# ML estimates for known or invented materials (not first-principles results)

ML-r²SCAN+rVV10 run on K2PdCl4 (P4/mmm), at 300 K finished: κ_ph ∥ c = 0.9 W m-1 K-1
ML-r2SCAN meta-GGA run on Zr₂TiPt₆O₁₂ (P2₁/c, monoclinic), at T = 300 K finished: κ_ph ∥ c = 13 W m-1 K-1
ML-r²SCAN+U run on CrTiTaO₆ (P-31c, trigonal), at T = 300 K finished: κ_ph ∥ c = 9 W m-1 K-1
ML-r²SCAN+rVV10 run on AgGaTe₂ (P-4m2, tetragonal), at T = 300 K finished: κ_ph ∥ c = 1.5 W m-1 K-1